Neural-network predictions for possibly hypothetical materials (not simulated directly)

We ran ML-HSE on LaInO3 (P63/mmc) and found that its predicted E_g is 3.65 eV. When PbTiO3/K0.5Ag0.5TaO3 on SrTiO3(001) is calculated with an ML model of a dielectric-dependent hybrid + spin-orbit coupling (remark: this method failed a lab check), the conduction-band offset (K₀.₅Ag₀.₅TaO₃ minus PbTiO₃) is 0.24 eV. We ran ML-r2SCAN+rVV10 on amorphous 45.3B₂O₃–25.6Y₂O₃–29.1MgO (mol%) (remark: a learned potential made the glass) and found that its volumetric mass density is 3.53 g/cm3. When BaMnSnF₆ (P2₁) is calculated with ML-r2SCAN+U (remark: without LO-TO splitting), the maximum zone-center phonon frequency (no LO-TO splitting) is 448 cm⁻¹. We ran ML-RPBE on the (10-11) surface of MnNiGe (P-62m) and found that its *CO adsorption energy ΔE from RPBE is -1.40 eV. We ran ML-r²SCAN on LiNdP4O12 (C2/c) and found that its optical permittivity ε_opt is 2.62. We ran ML-r²SCAN on CaSbF₅ (Cc) and found that its predicted E_g is 5.28 eV. We ran ML-r²SCAN on amorphous 38.5La₂O₃–46.2HfO₂–15.4Al₂O₃ (mol%) (remark: a learned potential made the glass) and found that its static dielectric constant ε_0 is 20.5. When a (102)-oriented surface of Ba₂CaGe₄B₂O₁₄ (I4̄2m) (from the bulk band edges) is calculated with ML-r²SCAN, the VBM depth below vacuum is 6.85 eV. We ran ML-r2SCAN+rVV10 on amorphous Ba59Al41 oxide (remark: a learned potential made the glass) and found that its Young's modulus E is 54 GPa. We ran ML-r2SCAN+rVV10 with HSE06 band edges on Co(0001) on BaO-ended BaTiO3(001) (cubic perovskite structure) and found that its n-SBH is 1.38 eV. We ran ML-r²SCAN on CsKAs2H6N2O6 (C2) and found that its electron band mass is 0.53 m_0. When HoAuS₂ (R3̄m) is calculated with ML-r2SCAN+rVV10, the B_0 is 64 GPa. We ran ML-r2SCAN+rVV10 on KPO₃ (Pbcm) (temperature: 300) and found that its average LTC at room temperature excluding isotope scattering, from r2SCAN Boltzmann transport calculations is 1.27 W/(m·K). When a film of Tb on InAlAs₂(001) is calculated with ML-r²SCAN, the interfacial energy γ is -3.04 J/m2. When monolayer WSi2N4 on NiTe2 is calculated with ML-r2SCAN+rVV10 with HSE06 band edges (remark: this method failed a lab check), the n-SBH is 1.59 eV. When B₂₀H₁₅Cl₂NO (P1̄) is calculated with ML-r2SCAN+rVV10, the electron band mass is 6.7 m_0. When Hf₅SiN₃ (P3m1) is calculated with ML-r²SCAN, the heat of formation is -1.40 eV/atom. When Zn migration by the interstitial mechanism in HgZn4Se5 (R3m) (charge: 2, path: the easiest) is calculated with ML-HSE06 on a learned potential's paths, the migration barrier E_m is 0.68 eV. When a (111)-oriented surface of PtIn₆Al₂O₈ (Fm3̄m) (from the bulk band edges) is calculated with ML-HSE, the VBM depth below vacuum is 5.69 eV. When MgVOsO₆ (P3̄1c) is calculated with ML-HSE, the predicted E_g is 1.78 eV. When Ra2Y3HfZn5 (Pmmn) is calculated with ML-r²SCAN, the heat of formation is -0.20 eV/atom. We ran ML-r²SCAN on CeAlSi₂ (P3̄m1) and found that its predicted E_g is 0.00 eV. We ran ML-DD-RSH-CAM with spin-orbit coupling on NdTa₃H₃N₃O₁₈ (P1̄) (remark: 4f levels left out) and found that its predicted E_g is 7.36 eV.